Estimates for ideal, clean interfaces

With estimated r²SCAN+rVV10, we obtain for Cs<sub>2</sub>HgO<sub>2</sub>(110)/SrSe(100) a work of separation W<sub>sep</sub> of 0.5 J m⁻².
Calculations on Pb(111) on BaO(001) (rock salt structure) with estimated r²SCAN+rVV10 (remark: this method failed a lab check: a work of adhesion's change between two substrates) yield a work of separation W<sub>sep</sub> of 0.6 J m⁻².
Calculations on SrHg(110)/A15 W(100) with estimated r²SCAN+rVV10 yield a work of separation W<sub>sep</sub> of 2.4 J m⁻².
Calculations on Sr(111) on Mo5Si3(101) (W5Si3 structure) with estimated r²SCAN+rVV10 (remark: this method has passed no lab check, and failed one on pairs that react) yield a work of separation W<sub>sep</sub> of 2.2 J m⁻².
Calculations on FePt(001)/ZrB<sub>12</sub>(100) with estimated r²SCAN+rVV10 yield a work of separation W<sub>sep</sub> of 5 J m⁻².
With estimated r²SCAN+rVV10, we obtain for LaNi<sub>2</sub>(110)/TiC(100) a work of separation W<sub>sep</sub> of 2.8 J m⁻².
Calculations on WC(11-20)/PdHg(110) with estimated r²SCAN+rVV10 yield a work of separation W<sub>sep</sub> of 2.6 J m⁻².
Calculations on HoRh(111)/AlAs(100) with estimated r²SCAN+rVV10 (remark: this method failed a lab check: work of separation) yield a work of separation W<sub>sep</sub> of 2.9 J m⁻².
Calculations on Pm-3m HoTl(100) on R-3m CuGaO2(01-12) with estimated r²SCAN+rVV10 (remark: this method failed a lab check: work of separation) yield a work of separation W<sub>sep</sub> of 2.5 J m⁻².
With estimated r²SCAN+rVV10, we obtain for BaSnO<sub>3</sub>(110)/Mg<sub>2</sub>GeO<sub>4</sub>(110) a work of separation W<sub>sep</sub> of 3.3 J m⁻².
Calculations on cubic NbN(100)/CuCl(110) with estimated r²SCAN+rVV10 (remark: this method failed a lab check: work of separation) yield a work of separation W<sub>sep</sub> of 1 J m⁻².
Calculations on Pd<sub>4</sub>Se(001)/GeSb<sub>2</sub>Te<sub>4</sub>(0001) with estimated r²SCAN+rVV10 (remark: this method failed a lab check: work of separation) yield a work of separation W<sub>sep</sub> of 1.9 J m⁻².
With estimated r²SCAN+rVV10, we obtain for Ba(110) on Mo5Si3(101) (W5Si3 structure) (remark: this method has passed no lab check, and failed one on pairs that react) a work of separation W<sub>sep</sub> of 2.1 J m⁻².
Calculations on TaSe<sub>3</sub>(10-1)/Th(111) with estimated r²SCAN+rVV10 yield a work of separation W<sub>sep</sub> of 2.1 J m⁻².
With estimated r²SCAN+rVV10, we obtain for Cmc21 Sr2Nb2O7(010) on Fm-3m Rb2PtCl6(110) a work of separation W<sub>sep</sub> of 0.2 J m⁻².
With estimated r²SCAN+rVV10, we obtain for CoSn<sub>2</sub>(100)/Pd(111) a work of separation W<sub>sep</sub> of 2.9 J m⁻².